According to ML-r2SCAN+rVV10, In4PrRh (Cmcm) has a crystallographic density Dx of 8.43 g/cm^3.